compound & symmetry & theory & effective mass of electrons [m0] \\
\hline
K$_2$Y$_2$ZrCdO$_7$ & #63 & ML-r2SCAN meta-GGA & 0.59 \\
tetragonal PdK2I6 & P4/mnc & ML-r2SCAN+rVV10 & 0.34 \\
PbNb$_2$O$_6$ & #12 & ML-HSE06 with spin-orbit coupling where it matters, over all directions & 1.50 \\
Tl$_8$Y$_4$O$_{17}$ & #162 & ML-r2SCAN meta-GGA & 0.33 \\
Rb$_2$LaMg$_2$BO$_6$ & #4 & ML-r2SCAN meta-GGA & 0.54 \\
SrLi2HfF8 & P1 & ML-r2SCAN meta-GGA & 9.1 \\
SrPaCuPtO$_5$ & #194 & ML-r2SCAN+U & 2.29 \\
NbWAl$_2$O$_6$ & #146 & ML-r2SCAN+U & 6.1 \\
MnSiN$_2$ & #157 & ML-r2SCAN meta-GGA & 1.23 \\
ZnNi$_2$MoO$_6$ & #146 & ML-r2SCAN+U & 3.2 \\
FrCu2IO6 & R3 & ML-r2SCAN meta-GGA & 2.32 \\
Cs$_6$Cd$_6$Po$_4$Te$_3$Se$_2$ & #12 & ML-r2SCAN+rVV10 & 0.204 \\
C$_6$S$_3$N$_6$ & #174 & ML-r2SCAN+rVV10 & 2.8 \\
RbSeO3F & I422 & ML-r2SCAN meta-GGA & 0.75 \\
LaYInGe$_3$N$_7$ & #2 & ML-HSE06 with spin-orbit coupling where it matters, over all directions & 0.33 \\
GeSi$_2$O$_2$ & #132 & ML-r2SCAN meta-GGA & 0.42 \\